Properties predicted by machine learning for possibly hypothetical materials (not simulated directly)

compound  theory  remark  work of separation [J/m²]
Y(0001) on Ta2O5(111) (B-type pentoxide structure)  ML-r²SCAN+rVV10  this method failed a lab check  2.8
Ta (110) on SrO-terminated cubic perovskite-type SrTiO3 (001)  ML-r²SCAN+rVV10  this method failed a lab check  1.4